We used a machine-learned model to estimate what the named method would give for every value below; these are not calculations or measurements. Some random noise has been added.

For reference, the ML-predicted r2SCAN relaxed work of separation for Cu3Au(111) on fluorite-type CaF2(111) with 12.4 atoms of S per square nanometre trapped beneath the film (remark: not checked against measurements) is 0.0 J/m2.
[ML-predicted r2SCAN] The best-site segregation energy for a single Co interstitial where amorphous Al0.6Ti0.4O1.7 meets Si(001) (remark: an idealized interface; a learned potential made the glass) is about -0.3 eV.
Result for wurtzite ZnO with one vanadium atom in an interstitial position sitting right next to an interstitial Ta atom, ML-predicted HSE06 level, neutral-state binding energy: 0.65 eV.
For a complex of an interstitial Mo atom and an extra Mo atom between lattice sites at nearest-neighbour separation in rutile TiO2, the neutral complex binding energy expected from ML-predicted HSE06 is about 0.8 eV.
ML-predicted r2SCAN predicts the minimum segregation energy (interface minus semiconductor interior, at the most favourable site) for Ga on a host lattice site at the interface of V3Ge on Si(001) (remark: an idealized interface) to be -1.1 eV.
At the ML-predicted HSE06 level, the defect binding energy (pair and separate parts all uncharged, positive means bound) for a pair of adjacent defects in germanium comprising Pd at an interstitial site and one Au atom in an interstitial position is about 1.3 eV.
The defect binding energy (pair and separate parts all uncharged, positive means bound) that ML-predicted HSE06 assigns to an extra Mo atom between lattice sites with one Ru atom in an interstitial position as its nearest neighbour in CaF2 is about 1.1 eV.
Entry for interstitial H sitting between the MoAl5 film and the Si(111) surface (remark: an idealized interface): ML-predicted r2SCAN dopant segregation energy (best interface site relative to the semiconductor interior, negative if the interface is preferred) = -0.86 eV.
In this work, the pair binding energy for the 1NN complex of the B interstitial with one Mg atom in place of a host Al atom in θ-Al2O3 (remark: all defects neutral) at the ML-predicted HSE06 level is about 7.1 eV.
The ML-predicted HSE06 data give the pair binding strength (energy by which the neutral pair lies below its separate neutral constituents) for Zn on a host lattice site and B occupying one Ge site on neighbouring sites in Ge (Fd-3m) as -0.11 eV.
Density functional theory with ML-predicted HSE06 puts the neutral-pair binding energy (positive when the pair is more stable than its separate neutral parts) for the nearest-neighbour configuration of a single Pt atom replacing Si and one N atom in place of a host Si atom in SiGe (F-43m) at about 1.7 eV.
According to ML-predicted HSE06, the total neutral-cluster binding energy for a monovacancy with two Al substituted in its first shell in Si equals 2.84 eV.
The binding energy (energy released when two neutral defects form a neutral pair) for the 1NN complex of the C-on-Si substitution with Fe at a site normally held by Zr in zircon, ZrSiO4, according to ML-predicted HSE06, is 1.22 eV.
In ML-predicted r2SCAN+rVV10, the relaxed work of separation (impurity left on the energetically preferred surface) associated with the Ti(0001)/Al-ended Ti2AlC(0001) (211 MAX structure) interface with F at a dose of 1.1e15 cm^-2 (remark: this method has passed no lab check, and failed one on pairs that react) is 0.4 J/m².
In this work, the binding energy for the Ru-on-Sn substitution paired with a single Te atom replacing O at nearest-neighbour distance in SnO2 (remark: all defects neutral) at the ML-predicted HSE06 level is 1.2 eV.
Property: segregation energy (best interface site versus semiconductor bulk, negative values favour pile-up); system: an extra Zr atom between lattice sites at the junction of NbPd3 and Ge(001) (remark: an idealized interface); ML-predicted r2SCAN value: -2.13 eV.
